Approximate values: calculated results with some random noise added.

For a system consisting of the Cu Σ27(115) GB with interstitial S at site 1 (3× supercell), the approximate r²SCAN (Ansatz, relaxing) segregation energy per defect is -0.8 eV.
With the approximate r²SCAN+rVV10 with HSE06 band edges functional, the hole barrier from the lower sheet into the upper for a MoSSe/WS2 van der Waals heterostructure (remark: this method failed a lab check: barrier for holes) works out to about 0.0 eV.
What does approximate hybrid DFT (HSE06) give for the energy relative to the main interface site (in place of As, in the interior of Al0.5Ga0.5As) of the S-on-As substitutional defect at the interface of Al0.5Ga0.5As on (001)-oriented GaAs (1.56×10¹⁴/cm²)? about 0.0 eV.
Result for F solute in Cu at 450 K, approximate DFT (r2SCAN) level, free energy of segregation to grain boundaries: -0.93 eV.
The approximate hybrid DFT (HSE06) functional places the segregation energy (from the interior of In0.5Ga0.5As) for Cd substituting for Ga or In at the In0.5Ga0.5As/InP(001) interface (1.43×10¹⁴/cm²) at about 0.1 eV.
We report the approximate hybrid DFT (HSE06) migration barrier (along [0 0 1]) for H_i diffusion in orthorhombic disilicon dinitride oxide (q = +1) as about 1.30 eV.
For the segregation energy (from the interior of GaAs) for the Se-on-As substitutional defect at the interface of Al0.25Ga0.75As on (001)-oriented GaAs (1.56×10¹⁴/cm²), the approximate hybrid DFT (HSE06) value is about 0.01 eV.
For the work of separation of YGa2(0001)/NdCuS2(001) (remark: this method failed a lab check: work of separation), approximate r²SCAN+rVV10 yields 1.72 J/m².
Note on Mo on CdSe(0001) (remark: this method failed a lab check: a barrier's change between two contacts on one III–V crystal; this method failed a lab check: a barrier's change between two nitrides or other such compounds on Si or Ge): hole barrier with approximate r²SCAN with HSE06 band edges is about 2.27 eV.
The approximate r²SCAN+rVV10 with HSE06 band edges prediction for the valence offset (film less substrate) of I4/mmm Ca2ZnN2(001) on F-43m ZnS(100) is about 1.25 eV.
System: C_i diffusion in bulk 2H-molybdenum disulfide (q = 0); functional: approximate hybrid DFT (HSE06); migration barrier (within the (0 0 1) plane): about 2.34 eV.
Based on approximate DFT (r2SCAN), the unrelaxed work of separation for an AlSb electrode on Al2O3 (remark: a learned potential made the glass) is estimated at 1.5 J/m².
Entry for interstitial F in InGaZnO4 (P2/m, an ordered alloy) (remark: F_i can rearrange into a lower defect): approximate hybrid DFT (HSE06) transition level below conduction band (0/-1) = 1.6 eV.
Note that the approximate HSE06 + SOC shift of the electron barrier for antimony replacing silicon at site 1 (surrounded by 1 Ge and 3 Si) in atomic layer 4 of sample 21 of an amorphous Ti0.50(Si,Ge)0.50 contact on Si0.5Ge0.5 is -0.82 eV.
Within the approximate hybrid DFT (HSE06) approximation, the segregation energy (from the interior of AlN) for Zn in place of Al or Ga at the interface of AlN on GaN(0001) (2.85×10¹⁴ per cm²) takes the value -0.18 eV.
Note on the Na_Ca-H_i associate in alpha-calcium fluoride: transition level above valence band (+1/0) with approximate hybrid DFT (HSE06) is about 0.8 eV.
Turning to N_i diffusion in cuprite cuprous oxide (q = +1, unpaired electrons: 2), the approximate DFT (r2SCAN) migration barrier (in all three dimensions) amounts to 1.3 eV.
